ML estimates for real and hypothetical materials (not calculations).

At the ML-r²SCAN+rVV10 level, amorphous As11Sb34Se55 (at.%) (remark: a learned potential made the glass) shows a mass density (ρ) of 5.12 g/cm3. According to ML-r²SCAN+rVV10, amorphous Ge8Si12Te63Se17 (at.%) (remark: a learned potential made the glass) has a mass density (ρ) of 4.90 g/cm3. According to ML-r²SCAN+rVV10, amorphous Ta2O5–ZnO (51.5 mol% Ta2O5, 48.5 mol% ZnO) (remark: a learned potential made the glass) has a mass density (ρ) of 7.35 g/cm3. According to ML-r²SCAN+rVV10, amorphous Mg34Ga28Zn25In13 oxide (remark: a learned potential made the glass) has a mass density (ρ) of 4.88 g/cm3. According to ML-r²SCAN+rVV10, amorphous SiO2–TiO2–Na2O (63.7 mol% SiO2, 24.6 mol% TiO2, 11.7 mol% Na2O) (remark: a learned potential made the glass) has a mass density (ρ) of 2.57 g/cm3. According to ML-r²SCAN+rVV10, amorphous Al0.58Ta0.42O1.23N0.46 (remark: a learned potential made the glass) has a mass density (ρ) of 6.11 g/cm3. At the ML-r²SCAN+rVV10 level, amorphous Al81Zr19 oxide (remark: a learned potential made the glass) shows a mass density (ρ) of 3.72 g/cm3. At the ML-r²SCAN+rVV10 level, amorphous In2O3–HfO2–Ta2O5 (69.3 mol% In2O3, 24.6 mol% HfO2, 6.1 mol% Ta2O5) (remark: a learned potential made the glass) shows a mass density (ρ) of 7.40 g/cm3.